Surrogate-model predictions for known or invented materials (not first-principles results)

the interface of Ga0.875In0.125Sb with GaSb0.875As0.125, (001) orientation, at the in-plane lattice constant of InP was studied in ML-HSE06 + spin-orbit coupling (remark: this method failed a lab check), where its CBO (GaAs0.125Sb0.875 relative to In0.125Ga0.875Sb) equals 0.0 eV.
Within ML-HSE, a (310)-oriented surface of trisodium niobate (space group C2/c) (from the bulk band edges) is found to have an ionisation energy of 6.4 eV.
Within ML-r²SCAN, amorphous Si73Al24Y3 oxynitride with 17% N (remark: a learned potential made the glass) is found to have a formation energy per atom of -2.6 eV per atom.
A (100)-oriented surface of Ba3Bi2Se6 (space group P2_1) was studied in ML-r²SCAN, where its ionisation energy equals 4.9 eV.
Within ML-r²SCAN, a (311)-oriented surface of MgRh2Si (space group Fm-3m) is found to have a r²SCAN adsorption energy of CH3 of 0.3 eV.
Within ML-r²SCAN, In0.51Zn0.23Zr0.15Si0.11O1.515 glass (remark: a learned potential made the glass) is found to have a zero-frequency dielectric constant of 15.
bilayer Pb3As2Te6 was studied in ML-r2SCAN+rVV10 (remark: this method failed a lab check), where its work of separation equals 0.35 J/m^2.
Y0.88P0.12O1.62 glass was studied in ML-r2SCAN+rVV10 (remark: a learned potential made the glass), where its dens. equals 4.9 g/cm3.